| formula | functional | remark | conduction band offset (CBO, the insulator relative to the semiconductor) [eV] |
|---|---|---|---|
| a-Tb0.6Ho0.4O1.5 on GaN | ML-r2SCAN with hybrid band edges | a learned potential made the glass; this method failed a lab check; 4f levels left out | 1.25 |
| a-HfGeO4 on GaN | ML-r2SCAN with hybrid band edges | a learned potential made the glass; this method failed a lab check | 1.60 |
| amorphous Zr0.7Mg0.3O1.7 on 3C-SiC | ML-r2SCAN with hybrid band edges | a learned potential made the glass; this method failed a lab check | 2.37 |
| a-Si0.6Sr0.4O0.97N0.42 on Si3Ge | ML-r2SCAN with hybrid band edges | a learned potential made the glass; this method failed a lab check | 2.11 |